Estimates, from a fitted model

Columns: ML-estimated band gap [electron volts]; ML-estimated melting point [K]; ML-estimated elastic modulus [GPa]; ML-estimated enthalpy of formation [eV/atom]; ML-estimated volume per atom [Å³ per atom]
Cu0.635Ga0.488Cr0.122Ge0.38S2 2.0 1221 74 -0.65 19.94
Ca3Ti2GaO5F7 4.3 1402 107 -3.54 12.59
AsRuSe 1.0 1534 233 -0.49 17.34
B4H19Rb19Cd7N4O19 3.2 722 30.3 -1.28 16.61
Li0.195Cu1.755ZnGe0.37Si0.64Se4 1.7 1176 70 -0.53 21.5
Tl0.9In0.8Sn0.1Se2 1.7 919 33.0 -0.54 28.4
Rb3CrC6N6 3.8 699 23.1 -0.22 20.1
YbCl2.7F0.3 4.1 1062 42.4 -2.70 24.3
Si0.1As1.9S3 2.5 604 26.1 -0.20 24.2
Cs2Sn0.77In0.23I5.91 1.2 710 13.2 -1.08 45.0
KLu7S11 2.4 1935 76 -2.23 24.2
Li2Ga2Ni2TeF18 4.7 891 65 -2.49 11.98
Ba3Mg0.52Zn0.48Ta2O9 4.3 2048 186 -3.24 13.83
Ca6PBrO5 3.8 2061 118 -2.93 17.30
AsCuS3 1.7 725 43.3 -0.18 21.0
trigonal Rb2Sn(FeS3)2 [P-3] 1.3 1029 30.5 -0.90 26.3
cubic Ba2AlTa0.94Nb0.06O6 [Fm-3m] 4.4 2338 254 -3.39 12.75
In0.19Ga0.81P 2.2 1484 122 -0.48 21.3
Ag3.07Ba6Sn3.93S16 2.0 1317 53 -1.32 26.2
monoclinic Sr2C(NBr)2 [C2/m] 4.7 1162 35.1 -1.57 23.1
(NH4)2PtCl4 2.6 503 21.6 -0.60 12.80
Mg0.1TeCd0.9 1.7 1237 36.4 -0.56 33.3
Ba3O8Se3Br 4.4 1239 55 -2.10 18.66
RhBr3 [C2/m] 1.5 716 34.3 -0.59 25.6